Surrogate-model predictions

BeF2(10-10) covered by Ge2ON2(010); surrogate r²SCAN+rVV10; work of separation: 1.91 J m-2
Ga(010) on O-ended PtCoO2(0001) (delafossite structure); surrogate r²SCAN+rVV10 (remark: this method has passed no lab check, and failed one on pairs that react); work of separation: 3.14 J m-2
Cu3AsS4(010) covered by CrB(010); surrogate r²SCAN+rVV10 (remark: this method failed a lab check: work of separation); work of separation: 2.84 J m-2
Mo2C(101) covered by TiRu(110); surrogate r²SCAN+rVV10; work of separation: 4.5 J m-2
Na(110) on Sr-ended SrZrO3(010) (orthorhombic perovskite structure); surrogate r²SCAN+rVV10 (remark: this method failed a lab check: a work of adhesion's change between two substrates); work of separation: 0.51 J m-2
AgCuS(010) covered by CaZrO3(001); surrogate r²SCAN+rVV10; work of separation: 0.64 J m-2
Li(110) covered by YH2(111); surrogate r²SCAN+rVV10; work of separation: 0.9 J m-2
SnO2(100) covered by Mo3Ge(100); surrogate r²SCAN+rVV10 (remark: this method failed a lab check: work of separation); work of separation: 2.59 J m-2
Sr3GeO(010) covered by Co2Si(100); surrogate r²SCAN+rVV10 (remark: this method failed a lab check: work of separation); work of separation: 1.74 J m-2
VB2(10-11) covered by Co2FeAl(111); surrogate r²SCAN+rVV10; work of separation: 3.84 J m-2
Cmcm ZrSi2(010) on Pa-3 MgTe2(100); surrogate r²SCAN+rVV10 (remark: this method failed a lab check: work of separation); work of separation: 2.08 J m-2
InSiTe3(0001) covered by hexagonal CdS(10-10); surrogate r²SCAN+rVV10; work of separation: 0.36 J m-2
P63/mcm Zr5Si3(10-10) on Fm-3m LaS(100); surrogate r²SCAN+rVV10; work of separation: 2.06 J m-2
Ba3P2O8(0001) covered by tetragonal MoO2(100); surrogate r²SCAN+rVV10 (remark: this method failed a lab check: work of separation); work of separation: 0.53 J m-2